Estimates from a network trained on simulations

Crystal; Theory; Remark; Interfacial cleavage energy [J/m2]
Os(0001) bonded to Si-terminated W5Si3-structured W₅Si₃(110); ML-r2SCAN+rVV10; this method failed a lab check; 4.40
Sb(0001) bonded to Pd-terminated delafossite-structured PdCoO₂(0001); ML-r2SCAN+rVV10; this method failed a lab check; 2.73
Ag(111) bonded to W5Si3-structured W₅Si₃(101); ML-r2SCAN+rVV10; this method failed a lab check; 2.50
Pt(001) bonded to rock salt-structured HfN(001); ML-r2SCAN+rVV10; this method failed a lab check; 4.62